Predictions of a model fitted to DFT (not simulated directly).

Ag3Sn/β-Ga2O3 (100) stack by ML-r2SCAN with HSE06 band edges (remark: this method failed a lab check) -> electron barrier 0.5 eV